Machine-learning estimates, not calculations

{"formula": "hexagonal ScB2(10-11) grown on cubic ZrB12(111)", "xc": "ML-predicted r2SCAN+rVV10", "work of separation [J/m²]": 4.28}
{"formula": "D8m W5Si3(100) grown on orthorhombic ScSi(001)", "xc": "ML-predicted r2SCAN+rVV10", "work of separation [J/m²]": 2.22}
{"formula": "B2 PrCd(110) grown on cubic HfN(100)", "xc": "ML-predicted r2SCAN+rVV10", "work of separation [J/m²]": 1.9}
{"formula": "L12-ordered CuAu3(111) grown on cubic YPt3(111)", "xc": "ML-predicted r2SCAN+rVV10", "work of separation [J/m²]": 3.26}
{"formula": "body-centered cubic W(110) grown on orthorhombic ThS2(100)", "xc": "ML-predicted r2SCAN+rVV10", "remark": "this method failed a lab check: work of separation", "work of separation [J/m²]": 2.21}
{"formula": "P4/mmm CuAu(001) on Pm-3m LaPb3(110)", "xc": "ML-predicted r2SCAN+rVV10", "work of separation [J/m²]": 2.2}
{"formula": "Im-3m Li(110) on P213 OsSi(100)", "xc": "ML-predicted r2SCAN+rVV10", "remark": "this method failed a lab check: work of separation", "work of separation [J/m²]": 2.62}
{"formula": "P4/mmm MnPd(001) on Fm-3m YP(100)", "xc": "ML-predicted r2SCAN+rVV10", "work of separation [J/m²]": 2.71}